Estimated by a model fitted to DFT

[ML-HSE06] HfZrO4 (Pc), Cu on the Zr site next to N in place of one O atom, an ordered alloy: binding energy (positive if they attract) (Cu_Zr(-1) + N_O(+3) → Cu_Zr–N_O(+2)) = 3.17 eV
[ML-estimated HSE06] monoclinic HfO2, Cu_i-F_i pair: binding energy of the -2 complex = 0.22 eV
[ML-estimated HSE06] 4H-SiC, Te on Si's site next to interstitial O: binding energy of the pair in charge state +2 = 0.15 eV
[surrogate HSE06] monoclinic ZrO2 (P21/c), N-on-O substitution with Cu at an interstitial site as its nearest neighbour (remark: shallow levels aren't counted): thermodynamic +1/0 level above the valence band = 2.54 eV